ML-r²SCAN+rVV10 predicts that a two-layer WLi2S4 slab (remark: this method failed a lab check) has a work of adhesion of 0.183 J/m². ML-r²SCAN+rVV10 predicts that a two-layer Pt2AsTe2 slab (remark: this method failed a lab check) has a work of adhesion of 0.457 J/m². ML-r²SCAN+rVV10 predicts that a two-layer ThNI slab (remark: this method failed a lab check) has a work of adhesion of 0.277 J/m². ML-r²SCAN+rVV10 gives a two-layer ThZrSe4 slab (remark: this method failed a lab check) a work of adhesion of 0.275 J/m². ML-r²SCAN+rVV10 predicts that a two-layer VF4 slab (remark: this method failed a lab check) has a work of adhesion of 0.268 J/m². ML-r²SCAN+rVV10 gives bilayer CrCu2Se4 (remark: this method failed a lab check) a work of adhesion of 0.354 J/m². ML-r²SCAN+rVV10 gives a two-layer MnP slab (remark: this method failed a lab check) a work of adhesion of 0.434 J/m². ML-r²SCAN+rVV10 predicts that a two-layer TaSe slab (remark: this method failed a lab check) has a work of adhesion of 0.500 J/m². ML-r²SCAN+rVV10 predicts that a two-layer TaTi2S3 slab (remark: this method failed a lab check) has a work of adhesion of 0.471 J/m². ML-r²SCAN+rVV10 gives bilayer Bi2O3 (remark: this method failed a lab check) a work of adhesion of 0.414 J/m². ML-r²SCAN+rVV10 predicts that a two-layer Nb2AgS4 slab (remark: this method failed a lab check) has a work of adhesion of 0.406 J/m². ML-r²SCAN+rVV10 predicts that a two-layer MoNCl3 slab (remark: this method failed a lab check) has a work of adhesion of 0.161 J/m².